Estimated by a model fitted to DFT

At the ML-estimated r2SCAN+rVV10 level, P63/mmc Hf(0001) on I4/mmm CaO2(001) (remark: this method failed a lab check: work of separation) shows a work of separation of 9.8 J/m2.
At the ML-estimated r2SCAN+rVV10 level, P6/mmm YCo5(10-10) on P-3m1 NiTe2(0001) shows a work of separation of 2.4 J/m2.
According to ML-estimated r2SCAN+rVV10, R-3m Pt2Te3(0001) on Fd-3m LaMg2(111) has a work of separation of 1.5 J/m2.
According to ML-estimated r2SCAN+rVV10, Pmmn CuTe(001) on P-31m Li2ZrF6(10-11) (remark: this method failed a lab check: work of separation) has a work of separation of 0.2 J/m2.
According to ML-estimated r2SCAN+rVV10, Im-3m Li(111) on P63/mmc Ru(10-11) has a work of separation of 2.9 J/m2.
According to ML-estimated r2SCAN+rVV10, YSb(100)/LiPb(10-11) has a work of separation of 0.8 J/m2.
At the ML-estimated r2SCAN+rVV10 level, FePt(101)/ScAlO<sub>3</sub>(100) (remark: this method failed a lab check: work of separation) shows a work of separation of 1.4 J/m2.
According to ML-estimated r2SCAN+rVV10, Ba<sub>2</sub>OTe(001)/FeSi(100) has a work of separation of 0.8 J/m2.